formula; symmetry; method; maximum longitudinal piezoelectric coefficient e33* [C m⁻²]
tetragonal MnNbO6Sc; P42nm; ML-r2SCAN+U and HSE06; 0.50
orthorhombic LaN4Sr2V; Pmn21; ML-r2SCAN; 1.45
cubic Be2Ca4Ni6O22Se5; I-43m; ML-r2SCAN; 0.23
AgAlOS; Cc; ML-r2SCAN+rVV10 and r2SCAN; 0.54
SrCaCdAs2; Cmc21; ML-r2SCAN+rVV10 and r2SCAN; 0.75
MgCdSe2; Pmn21; ML-r2SCAN; 0.30
tetragonal MgS2Zn; P-4m2; ML-r2SCAN; 0.26
rhombohedral Al7O13PbTl3; R3c; ML-r2SCAN; 0.57
cubic FK3O4Se; P-43m; ML-r2SCAN; 0.35
orthorhombic Sb2Sr2Zn; Cmc21; ML-r2SCAN+rVV10 and r2SCAN; 1.16
orthorhombic Li2NiSe2; Cmc21; ML-r2SCAN+U; 0.20
cubic AgAlCr4Se8; F-43m; ML-r2SCAN and PBEsol+U; 0.08
tetragonal GdIn2La3O6Te3; I4mm; ML-r2SCAN; 0.57
MgIn2Te2Se2; C2; ML-r2SCAN+rVV10 and r2SCAN; 0.24
tetragonal CaH2O4S2; P43212; ML-r2SCAN+rVV10 and r2SCAN; 0.01
triclinic BaDyO7Si4; P1; ML-r2SCAN+U and HSE06; 0.69
monoclinic Ag2HgOS3Si; Cm; ML-r2SCAN; 0.68
monoclinic Co2F7La; P21; ML-r2SCAN+U and HSE06; 0.40
HgBeS2; Cm; ML-r2SCAN; 0.46
rhombohedral CsP2RbSn2; R3m; ML-r2SCAN; 0.14
orthorhombic Ho6InRbS14Y2; Cmc21; ML-r2SCAN; 0.18
orthorhombic FeO8V2Zr; Imm2; ML-r2SCAN; 0.38
tetragonal Mg8Mn2O5Se5; I-4; ML-r2SCAN+rVV10 and PBEsol+U; 0.34
monoclinic Cu2MgS3SeSi; Cm; ML-r2SCAN; 0.30